Estimated by a model fitted to DFT

With estimated r2SCAN+rVV10, we obtain for BaO(100) covered by FePd(001) (remark: this method failed a lab check: work of separation) a work of separation of 1.96 J/m².
Calculations on BaAgP(10-10) covered by WC(10-10) with estimated r2SCAN+rVV10 (remark: this method failed a lab check: work of separation) yield a work of separation of 1.22 J/m².